Surrogate-model predictions

Compound  Theory  Remark  Result
HfRu(111) [Pm-3m]/CoGa3(111) [P42/mnm]  ML-predicted r²SCAN+rVV10  -  work of separation per unit area 4.4 J/m²
Y2C(0001) [R-3m]/CoSi2(111) [Fm-3m]  ML-predicted r²SCAN+rVV10  -  work of separation per unit area 3.81 J/m²
P63/mmc AuSn(10-10) on Fm-3m Xe(111)  ML-predicted r²SCAN+rVV10  this method failed a lab check: work of separation  work of separation per unit area 0.18 J/m²
TiAlN2(001) [P4/mmm] [rock salt (100)]/Dy2O3(110) [Ia-3]  ML-predicted r²SCAN+rVV10  this method failed a lab check: work of separation  work of separation per unit area 1.98 J/m²
YSi2(103) [I41/amd]/CuBr(110) [F-43m]  ML-predicted r²SCAN+rVV10  this method failed a lab check: work of separation  work of separation per unit area 0.84 J/m²
Ni3Si(100) [Pm-3m]/Cs2SnCl6(100) [Fm-3m]  ML-predicted r²SCAN+rVV10  this method failed a lab check: work of separation  work of separation per unit area 0.44 J/m²
rutile-structured OsO2(101) with a Tl(0001) overlayer  ML-predicted r²SCAN+rVV10  this method has passed no lab check, and failed one on pairs that react  interface separation energy 1.08 J/m²
Au(111) [Fm-3m]/PtAl(110) [P213]  ML-predicted r²SCAN+rVV10  -  work of separation per unit area 2.57 J/m²